Machine-learning estimates, not calculations

Sr(111) on a MoN-terminated MoN(11−20) substrate
functional: surrogate r²SCAN+rVV10
remark: this method has passed no lab check, and failed one on pairs that react
W_sep: 2 J m⁻²

bcc W(110) on a LiTl(110) substrate
functional: surrogate r²SCAN+rVV10
W_sep: 2.5 J m⁻²

NbTe2(10-1) on a Ba2OTe(001) substrate
functional: surrogate r²SCAN+rVV10
remark: this method failed a lab check: work of separation
W_sep: 0.4 J m⁻²

Ti3SiC2(0001) on a ZnSe(110) substrate
functional: surrogate r²SCAN+rVV10
remark: this method failed a lab check: work of separation
W_sep: 2.7 J m⁻²

TaO2(100) on a Pt(111) substrate
functional: surrogate r²SCAN+rVV10
W_sep: 2.4 J m⁻²

SrMg2Sb2(10-11) on an AlPO4(0001) substrate
functional: surrogate r²SCAN+rVV10
W_sep: 1.4 J m⁻²

NiMnSb(111) on a Cu2HgSiTe4(110) substrate
functional: surrogate r²SCAN+rVV10
remark: this method failed a lab check: work of separation
W_sep: 1.8 J m⁻²

Fm-3m NiSi2(110) on I4/mcm Mo2B(101)
functional: surrogate r²SCAN+rVV10
W_sep: 4.2 J m⁻²

Cu(001) on a Nb2C(0001) substrate
functional: surrogate r²SCAN+rVV10
remark: this method has passed no lab check, and failed one on pairs that react
W_sep: 4.2 J m⁻²

c-BN(110) on a Ca2Ta2O7(100) substrate
functional: surrogate r²SCAN+rVV10
W_sep: 1.3 J m⁻²

Ca(001) on CoSi2(111) (fluorite structure)
functional: surrogate r²SCAN+rVV10
remark: this method has passed no lab check, and failed one on pairs that react
W_sep: 2.6 J m⁻²

NbRh3(110) on a TaB(010) substrate
functional: surrogate r²SCAN+rVV10
W_sep: 5.8 J m⁻²

Pa-3 RuSe2(100) on Pm-3m SrZrO3(100)
functional: surrogate r²SCAN+rVV10
W_sep: 0.7 J m⁻²

La(111) on a ScN(001) substrate
functional: surrogate r²SCAN+rVV10
remark: this method failed its lab check
W_sep: 1.5 J m⁻²

TbMg(111) on a ZnSiO3(100) substrate
functional: surrogate r²SCAN+rVV10
remark: this method failed a lab check: work of separation
W_sep: 3 J m⁻²

ZrC(100) on a BiGaO3(100) substrate
functional: surrogate r²SCAN+rVV10
remark: this method failed a lab check: work of separation
W_sep: 1.5 J m⁻²